an ML model of a learned potential predicts that amorphous As29S71 has a mass per unit volume of 2.69 g/cm3. ML-r2SCAN gives the crystalline Ir₃Ag/SiO₂ interface (remark: a learned potential made the glass; this method failed a lab check) a Φm,eff of 4.77 eV. ML-r²SCAN0 predicts that tetragonal Rb₁₆Hg₇ReF₃₂ (P4/mmm) has a ΔHf of -2.44 eV atom⁻¹. ML-r2SCAN predicts that cubic RhIrZnSi (F4̄3m) has a plasma frequency of 4.99 eV.